ML-r2SCAN predicts that the (010) surface of Ag3AsSe4 (Pmn21) (from the bulk band edges) has an E_vac − E_VBM of 5.43 eV. an ML model of a dielectric-dependent hybrid with spin–orbit coupling predicts that β-Al0.25In0.25Ga1.5O3/β-Al1.25Ga0.75O3 on β-Al0.75Ga1.25O3(010) (remark: this method failed a lab check) has a valence band offset ΔE_v (positive if lower in β-Al1.25Ga0.75O3) of 0.11 eV. ML-r2SCAN+U predicts that PtTi9O20 (Cmmm) (300 K) has a monoisotopic lattice thermal conductivity of 4.9 W/mK. ML-r2SCAN gives Y2Be2Ge3Te6O23 (P3m1) a bulk modulus B_0 of 86 GPa. ML-r2SCAN gives SrCu4O3 (Cm) a static dielectric constant of 10.5. ML-r2SCAN gives ruthenium containing dissolved scandium at 550 kelvin a free energy change per solute atom on segregation from the bulk to grain boundaries of -0.57 eV. ML-r2SCAN predicts that Si0.64Al0.26Sr0.1O1.08N0.46 glass (remark: a learned potential made the glass) has a formation energy per atom of -2.39 eV per atom. ML-r2SCAN+U gives Sr2ZnFeRhO6 (P2_1/m) an effective hole mass of 4.2 m_e. ML-r2SCAN gives AlW on amorphous ZrO2 with 4.5 O/nm² between them (remark: a learned potential made the glass) an unrelaxed work of adhesion of 3.33 J/m^2. ML-r2SCAN predicts that SnTiVTe4 (Cm) has a free-carrier plasma frequency of 1.30 eV. an ML model of a learned potential predicts that SiO2-Y2O3-Al2O3 glass (molar ratio 91.9:4.3:3.8) has a mass density ρ_m of 2.41 g cm⁻³. ML-r2SCAN predicts that Ta3Tc on amorphous HfO2 (remark: a learned potential made the glass; this method failed a lab check) has a gate electrode EWF of 3.78 eV.